According to ML-r²SCAN+U, one germanium and one yttrium atom with their lattice sites swapped in Y7AmGe4O20 [Pna21, no. 33] (charge: 0) has a formation energy of a pair of neighbouring anti-site defects of 2.6 eV.